Estimates from a network trained on simulations for real and hypothetical materials.

Task: estimate the ML-r2SCAN+rVV10 result for RbCdRuCl6 [C2].
Answer: hole mass 11.3 m_e

Task: estimate the ML-r²SCAN result for Sr4Zr3TiO12 [I4mm].
Answer: hole mass 2.10 m_e

Q: What does ML-r²SCAN give for CaSeF6 [R-3m]?
A: The hole mass is 1.94 m_e.

Task: estimate the ML-r²SCAN result for NaTmP2S6 [P21/c].
Answer: hole mass 2.68 m_e

Task: estimate the ML-r2SCAN+U result for FeMoO3 [P-1].
Answer: hole mass 7.3 m_e

Q: What does ML-r2SCAN+U give for Hg3Mn3(AsO4)4 [P21/c]?
A: The hole mass is 10.0 m_e.

Task: estimate the ML-r2SCAN+rVV10 result for Zn8BiAs4P3O24 [Pm].
Answer: hole mass 3.3 m_e

Task: estimate the ML-r2SCAN+U result for Ni2Ge3O8 [C2].
Answer: hole mass 7.3 m_e